Approximate values from a learned model for real and hypothetical materials (not first-principles results)

* BiCrWN6 (Cc): ML-hybrid DFT (HSE06) predicted energy band gap 1.0 eV
* YMgHfN3 (Cmcm): ML-hybrid DFT (HSE06) predicted energy band gap 1.5 eV
* LaAt3 (P2/m): ML-hybrid DFT (HSE06) predicted energy band gap 2.7 eV
* Hf2TeO7 (P2_1/c): ML-hybrid DFT (HSE06) predicted energy band gap 4.3 eV
* Ba3GaN3 (P6_3/m): ML-hybrid DFT (HSE06) predicted energy band gap 1.0 eV
* Li2CdIn2Se5 (C222_1): ML-hybrid DFT (HSE06) predicted energy band gap 2.2 eV
* C14H26N2O12Mg (P-1): ML-hybrid DFT (HSE06) predicted energy band gap 4.1 eV
* Hf2TiN4 (I-42d): ML-DD-RSH-CAM with spin-orbit coupling predicted energy band gap 1.4 eV